None of the values below was calculated or measured; each is a machine-learned estimate of what the named method would yield. Some random noise has been added.

The table lists the ML-HSE06 hybrid DFT E_b for neutral pair from neutral constituents (isolated defects minus complex) for the complex formed by substitutional sodium and an interstitial vanadium atom in Ge as 2.4 eV.
The interstitial-to-cluster binding energy obtained with ML-HSE06 hybrid DFT for a vacant site bordered by two Al in substitutional positions in diamond-cubic germanium with the Cr_i defect attached (remark: all defects neutral) is about 2.4 eV.
The entry for a pair made of Sr at a substitutional site and the Cu interstitial in α-Ge records the ML-HSE06 hybrid DFT E_bind (neutral defects, energy released on pairing) as 1.88 eV.
Question: For the Se–Be complex (Se_Si–Be_Si) in diamond cubic Si (Fd-3m), what is the binding energy Eb for neutral pair from neutral constituents (positive = bound) in ML-HSE06 hybrid DFT? Answer: 2.9 eV.
ML-HSE06 hybrid DFT pair binding energy (positive means attraction) for neutral pair from neutral constituents for a Zn_i-Pd_i pair in diamond cubic Si (Fd-3m, No. 227): 0.82 eV.
This section concerns Cd on Si's site next to H on Ge's site in zinc-blende SiGe (F-43m, an ordered alloy), whose binding energy (positive if they attract) (between neutral defects) in ML-HSE06 hybrid DFT is 2.02 eV.
Within the ML-HSE06 hybrid DFT approximation, the E_bind (neutral pair from neutral constituents, > 0 is attractive) for a pair made of a P-on-Ge substitution and a Sc-on-Si substitution in zinc-blende SiGe (#216, ordered alloy) takes the value 1.9 eV.
As for a single Be3V defect in diamond cubic silicon (Fd$\bar{3}$m) (remark: all defects neutral), the overall binding energy with ML-HSE06 hybrid DFT comes out at 4.2 eV.
The binding energy (positive if they attract) (between neutral defects) that ML-HSE06 hybrid DFT assigns to Au_Ge-Ta_i in zincblende Si0.5Ge0.5 (an ordered alloy) is 1.50 eV.
ML-HSE06 hybrid DFT | Zn on Ge's site next to interstitial Zn in diamond-cubic Ge (Fd-3m) | binding energy (positive if they attract) (between neutral defects) | about 1.7 eV
Property: total binding energy (neutral cluster relative to all its separate neutral parts, positive if bound); system: a monovacancy with three Mg substituted in its first shell in diamond-cubic germanium (Fd-3m, cubic); ML-HSE06 hybrid DFT value: 3.53 eV.
For diamond-cubic Ge containing an extra Ru atom between lattice sites attached to a monovacancy with three C substituted in its first shell, the ML-HSE06 hybrid DFT interstitial binding energy (relative to the existing neutral cluster and a distant neutral interstitial, positive if bound) is about 3.67 eV.
The binding energy E_b (neutral defects, positive = bound) for a Ca-for-Si substitution paired with the vanadium interstitial in zincblende Si₀.₅Ge₀.₅ (long-range-ordered alloy), according to ML-HSE06 hybrid DFT, is 1.93 eV.
ML-HSE06 hybrid DFT puts the interstitial-to-cluster binding energy for a single Fe interstitial attached to a monovacancy with two Si substituted in its first shell in diamond-cubic Ge (remark: all defects neutral) at 4.0 eV.
This section concerns the manganese-palladium pair (Mn_Si–Pd_i) in zinc-blende Si0.5Ge0.5 (F-43m, cubic, ordered mixed crystal), whose Eb (neutral defects, positive means attraction) in ML-HSE06 hybrid DFT is 1.94 eV.
For a system consisting of the complex formed by fluorine at an interstitial site and a rhenium substitutional on silicon (F_i–Re_Si) in zinc-blende Si0.5Ge0.5 (F-43m, atomically ordered alloy), the ML-HSE06 hybrid DFT Eb (positive if bound) for neutral defects is 1.5 eV.
Checked the ML-HSE06 hybrid DFT binding energy of the complex for neutral defects (energy released on pairing) for the Sn–Na complex (Sn_Ge–Na_Ge) in germanium and got 1.3 eV.
Method: ML-HSE06 hybrid DFT; property: total binding energy (energy released on assembling the neutral cluster from isolated neutral defects); structure: a single Al3BiV defect in diamond-cubic Ge (Fd-3m); value: 2.73 eV.
